# ML estimates for known or invented materials (not calculations)

Formula  Theory  Remark  Ideal work of separation [J/m²]
film of ZrPtGe(001) on CdZnTe2(112) [zincblende (110)]  ML-r2SCAN+rVV10  this method failed a lab check  1.44
film of hexagonal silicon nitride (0001) on barium molybdate (001)  ML-r2SCAN+rVV10  this method failed a lab check  2.17
film of hexagonal niobium nitride (10-10) on Ca4Sb2O(001)  ML-r2SCAN+rVV10  this method failed a lab check  0.86
Pna21 MgGeN2(120) on Cmcm KCuO2(010), fit 2  ML-r2SCAN+rVV10  this method failed a lab check  0.54